Estimated by a model fitted to DFT

YSe (100)/IrO₂ (101) stack by ML-estimated r²SCAN+rVV10 -> work of separation 3.33 J m-2
SrMg (110)/ZrTe (101̄0) stack by ML-estimated r²SCAN+rVV10 -> work of separation 1.09 J m-2
Sc₃InN (100)/Cd (101̄1) stack by ML-estimated r²SCAN+rVV10 -> work of separation 1.96 J m-2
ZrSi₂ (010)/TmMg (110) stack by ML-estimated r²SCAN+rVV10 -> work of separation 3.22 J m-2
LuRh₂ (111)/ZnSiO₃ (100) stack by ML-estimated r²SCAN+rVV10 (remark: this method failed a lab check: work of separation) -> work of separation 3.63 J m-2
Co (0001) in contact with NbC (110) by ML-estimated r²SCAN+rVV10 (remark: this method has passed no lab check, and failed one on pairs that react) -> work of separation 4.26 J m-2
CuAu (101)/Ta₂N (112̄1̄) stack by ML-estimated r²SCAN+rVV10 -> work of separation 3.13 J m-2
PdHg (110)/K₂S₃ (010) stack by ML-estimated r²SCAN+rVV10 (remark: this method failed a lab check: work of separation) -> work of separation 0.67 J m-2
YScO₃ (110)/BaNiO₃ (101̄0) stack by ML-estimated r²SCAN+rVV10 -> work of separation 1.27 J m-2
Ga₂Te₅ (100)/RbDyS₂ (0001) stack by ML-estimated r²SCAN+rVV10 -> work of separation 0.32 J m-2
Ru (101̄1)/SrPd₅ (0001) stack by ML-estimated r²SCAN+rVV10 -> work of separation 4.34 J m-2
CaZn₂As₂ (101̄1)/Nd₂O₂Se (011̄1) stack by ML-estimated r²SCAN+rVV10 -> work of separation 1.05 J m-2
YB₄ (001)/Th (100) stack by ML-estimated r²SCAN+rVV10 -> work of separation 5.33 J m-2
GdAlO₃ (001)/BaPdS₂ (010) stack by ML-estimated r²SCAN+rVV10 -> work of separation 0.7 J m-2
Pm-3m YPd3(111) on Pmmn TaNi3(100) by ML-estimated r²SCAN+rVV10 -> work of separation 3.81 J m-2
Ir₂Si (010)/Hf (101̄0) stack by ML-estimated r²SCAN+rVV10 -> work of separation 5.06 J m-2
NaBr (110)/Ca₃WO₆ (001) stack by ML-estimated r²SCAN+rVV10 -> work of separation 0.64 J m-2
PtSn₂ (110)/AlTi₄N₃ (0001) stack by ML-estimated r²SCAN+rVV10 -> work of separation 3.29 J m-2
Ac (111)/Sb₂Te (0001) stack by ML-estimated r²SCAN+rVV10 -> work of separation 1.34 J m-2
Pnma Pt3Ge2(100) on Im-3m Ta(110) by ML-estimated r²SCAN+rVV10 -> work of separation 4.47 J m-2
Sr₂NBr (0001)/AlP (111)A stack by ML-estimated r²SCAN+rVV10 -> work of separation 0.79 J m-2
Im-3m W(100) on Fm-3m NiSi2(111) by ML-estimated r²SCAN+rVV10 -> work of separation 4.8 J m-2
AgInS₂ (101)/Sb₂TeSe₂ (0001) stack by ML-estimated r²SCAN+rVV10 -> work of separation 0.29 J m-2
YCu₅ (101̄0)/ThRh₃ (100) stack by ML-estimated r²SCAN+rVV10 -> work of separation 4.64 J m-2